| Compound | Symmetry | Method | ωp [eV] |
|---|---|---|---|
| Y6Co2Pd intermetallic | Immm, #71 | ML-r2SCAN | 1.51 |
| Gd6Y2MgGa7Sn3Rh3 | P63mc, #186 | ML-r2SCAN | 1.78 |
| Al23O7 (aluminum oxide) | P63/mmc, #194 | ML-r²SCAN+rVV10 | 3.84 |
| BaEuPBr | R3m, #160 | ML-r²SCAN+rVV10 | 0.71 |
| Sr2Zn5Ga3 | P63mc | ML-r2SCAN | 3.68 |
| HfZr4C5 (hafnium zirconium carbide) | R-3m, #166 | ML-r2SCAN | 3.20 |
| Pd3As2 (palladium arsenide) | Ibam, #72 | ML-r2SCAN | 4.11 |
| La6Zn4Ga9Ni8Ir3 | P-4m2, #115 | ML-r2SCAN | 3.18 |
| Fe26Pt3 | R-3m | ML-r2SCAN | 4.92 |
| Ag4Cu3Si (silver copper silicide) | R32, #155 | ML-r2SCAN | 5.69 |
| Sr9La3Mg28Zn12Rh4 | Pm, #6 | ML-r2SCAN | 2.41 |
| SrTaAg intermetallic | Pnma, #62 | ML-r2SCAN | 2.58 |
| GdZrCoCuSi | P1, #1 | ML-r2SCAN | 2.06 |
| WNi9P2 (tungsten nickel phosphide) | P4/mmm, #123 | ML-r2SCAN | 2.85 |
| CuHg8As8P7 | Cm, #8 | ML-r²SCAN+rVV10 | 1.40 |
| Sc24Ti5Al15Cu3Ag | I4/mmm, #139 | ML-r2SCAN | 1.57 |